# Output of a DFT surrogate for real and hypothetical materials

| Formula | Space group | System | Functional | Remark | Result |
|---|---|---|---|---|---|
| BaIr2Mg3 | P6/mmm | - | ML-PBEsol | - | elastic shear modulus 30.9 GPa |
| cubic Pd16C | Im-3m | - | ML-r²SCAN | - | incompressibility 182 GPa |
| rhombohedral Ca4GaAl3 | R-3m | - | ML-r²SCAN | - | predicted bandgap energy 0.00 eV |
| monoclinic Ca2PdO4 | P2_1/c | - | ML-HSE06 | - | E_f -1.90 eV per atom |
| hexagonal Ti3Ni2Cu3 | P-62m | - | ML-r²SCAN | - | predicted bandgap energy 0.00 eV |
| PbHf0.5Sn0.5O3/lead hafnate interface, coherently strained to (001)-oriented SrTiO3 | - | - | an ML model of a dielectric-dependent hybrid + spin-orbit coupling | this method failed a lab check | conduction-band offset (PbHfO3 minus PbHf0.5Sn0.5O3) 0.10 eV |
| tetragonal Sc15Ta3GaSn6 | P-4m2 | - | ML-r²SCAN | - | electrical resistivity at 300 K 142 uOhm cm |
| In0.75Al0.25As0.9375P0.0625/In0.125Al0.75Ga0.125As0.1875Sb0.8125 on Al0.75Ga0.25Sb(001) | - | - | ML-HSE06 + spin-orbit coupling | this method failed a lab check | conduction-band offset (In0.125Al0.75Ga0.125As0.1875Sb0.8125 minus In0.75Al0.25As0.9375P0.0625) 1.05 eV |
| monoclinic Ba12In2GaPt6 | P2/m | - | ML-r²SCAN | - | predicted bandgap energy 0.00 eV |
| tetragonal BaZr2O2(OH)2 | I-42d | - | ML-r2SCAN+rVV10 | without LO-TO splitting | maximum zone-center phonon frequency (no LO-TO splitting) 1874 cm-1 |
| monoclinic K2MgP2S6 | P2_1/c | - | ML-r2SCAN+rVV10 | - | incompressibility 23.9 GPa |
| rhombohedral NiPt3P8 | R-3 | - | ML-r2SCAN+rVV10 | - | elastic shear modulus 129 GPa |
| amorphous GaGeSi (atomic ratio Ga:Ge:Si = 53:33:14) | - | - | ML-r2SCAN+D3 | a learned potential made the glass | predicted Eg (without band tails) 1.58 eV |
| P63/mmc BN(0001) on Cmc21 BaZnF4(010) | - | - | ML-r2SCAN+rVV10 with HSE06 band edges | - | valence-band offset (BN minus BaZnF4) 2.54 eV |
| monoclinic NaErSi2O6 | C2/c | - | ML-HSE06 | - | electronic part of the relative permittivity (εel) 2.70 |
| rhombohedral Mo3N | R-3c | (11-23) face | ML-r²SCAN | - | OH adsorption energy (r2SCAN) -1.69 eV |
| orthorhombic Ba6Cd2CrNbMo2O18 | Immm | - | ML-r2SCAN+U | - | E_f -2.71 eV per atom |
| hexagonal Hf4Mn3Fe3Cu8 | P6_3/mmc | - | ML-r²SCAN | - | E_f -0.09 eV per atom |
| orthorhombic Rb3AgSi4 | Pmmn | - | ML-HSEsol | - | E_f -0.09 eV per atom |
| rhombohedral Rb4MgP2 | R-3m | temperature: 300 | ML-r²SCAN | - | isotopically pure average lattice thermal conductivity at room temperature (r2SCAN, BTE) 0.94 W/(m·K) |
| ScIn3/silicon (110), with Er segregation | - | - | ML-r2SCAN with HSE06 band edges | this method failed a lab check; 4f levels left out | n-SBH 0.38 eV |
| orthorhombic Ba2Np2O7 | Cmcm | (0 1 0) face | ML-r²SCAN | - | ionization potential (IP) 4.57 eV |
| RbBa3NbO6 | R-3c | - | ML-r²SCAN | - | incompressibility 79 GPa |
| hexagonal RuCu2 | P6_3/mmc | neutral Cu vacancy defect (VCu), Cu-rich | ML-r²SCAN | - | formation enthalpy 1.07 eV |